Surrogate-model predictions

{"compound": "film of Ag(110) on MnPt(001)", "method": "ML-r2SCAN+rVV10", "ideal work of separation (W_sep) [J m-2]": 2.77}
{"compound": "film of NbGe2(10-10) on BiSe2(100)", "method": "ML-r2SCAN+rVV10", "remark": "this method failed a lab check: work of separation", "ideal work of separation (W_sep) [J m-2]": 1.8}
{"compound": "film of Nd(0001) on AlN(11-20)", "method": "ML-r2SCAN+rVV10", "remark": "this method failed a lab check: work of separation", "ideal work of separation (W_sep) [J m-2]": 1.92}
{"compound": "film of NbAu2(11-20) on WSi2(101)", "method": "ML-r2SCAN+rVV10", "ideal work of separation (W_sep) [J m-2]": 3.51}
{"compound": "F-43m GaSb(110) on Pbcn MgTe2O5(110)", "method": "ML-r2SCAN+rVV10", "ideal work of separation (W_sep) [J m-2]": 0.54}
{"compound": "film of LaSn3(110) on ZrGeTe4(010)", "method": "ML-r2SCAN+rVV10", "remark": "this method failed a lab check: work of separation", "ideal work of separation (W_sep) [J m-2]": 0.67}
{"compound": "R-3m CuGaO2(01-12) on I4/mmm Ca4Bi2O(001)", "method": "ML-r2SCAN+rVV10", "ideal work of separation (W_sep) [J m-2]": 0.77}
{"compound": "film of Zn3Mo2O9(001) on Ho2O3(100)", "method": "ML-r2SCAN+rVV10", "ideal work of separation (W_sep) [J m-2]": 1.4}
{"compound": "film of CoGe(100) on HoTl(100)", "method": "ML-r2SCAN+rVV10", "ideal work of separation (W_sep) [J m-2]": 3.5}
{"compound": "film of Ir3Si(001) on AlB2-type YSi2(10-10)", "method": "ML-r2SCAN+rVV10", "ideal work of separation (W_sep) [J m-2]": 4.37}
{"compound": "film of TaSi2(0001) on Pb2ZrTiO6(110) [perovskite (100)]", "method": "ML-r2SCAN+rVV10", "remark": "this method failed a lab check: work of separation", "ideal work of separation (W_sep) [J m-2]": 1.77}
{"compound": "film of Mo5Si3(101) on NiF2(101)", "method": "ML-r2SCAN+rVV10", "remark": "this method failed a lab check: work of separation", "ideal work of separation (W_sep) [J m-2]": 1.39}
{"compound": "film of CdCN2(01-12) on GaGeTe(0001)", "method": "ML-r2SCAN+rVV10", "ideal work of separation (W_sep) [J m-2]": 0.36}
{"compound": "film of SrSb2O6(10-11) on ferroelectric orthorhombic ZrO2(110)", "method": "ML-r2SCAN+rVV10", "ideal work of separation (W_sep) [J m-2]": 1.95}
{"compound": "film of Pt2B(0001) on Ba3SiO5(110)", "method": "ML-r2SCAN+rVV10", "remark": "this method failed a lab check: work of separation", "ideal work of separation (W_sep) [J m-2]": 1.4}
{"compound": "P-43m Cu3TaS4(110) on Fm-3m KCl(110)", "method": "ML-r2SCAN+rVV10", "ideal work of separation (W_sep) [J m-2]": 0.53}
{"compound": "I4/m Nb5Se4(100) on P-31m Ta2N(10-10)", "method": "ML-r2SCAN+rVV10", "ideal work of separation (W_sep) [J m-2]": 1.47}
{"compound": "Pnma BaBr2(100) on Cmcm Ca3VN3(100)", "method": "ML-r2SCAN+rVV10", "ideal work of separation (W_sep) [J m-2]": 0.91}
{"compound": "I4/mcm Ir3Si(001) on Fd-3m NdPt2(100)", "method": "ML-r2SCAN+rVV10", "ideal work of separation (W_sep) [J m-2]": 4.33}
{"compound": "film of Ti3Al(0001) on YH2(111)", "method": "ML-r2SCAN+rVV10", "ideal work of separation (W_sep) [J m-2]": 2.31}
{"compound": "film of Ta3S2(010) on Si(110)", "method": "ML-r2SCAN+rVV10", "remark": "this method failed a lab check: work of separation", "ideal work of separation (W_sep) [J m-2]": 0.85}
{"compound": "P-6m2 WC(11-20) on Pm-3m YAg(100)", "method": "ML-r2SCAN+rVV10", "ideal work of separation (W_sep) [J m-2]": 3.76}
{"compound": "film of TaVO5(101) on BaMoO4(101)", "method": "ML-r2SCAN+rVV10", "ideal work of separation (W_sep) [J m-2]": 0.36}
{"compound": "film of Bi4Se3(0001) on HfN(100)", "method": "ML-r2SCAN+rVV10", "ideal work of separation (W_sep) [J m-2]": 1.44}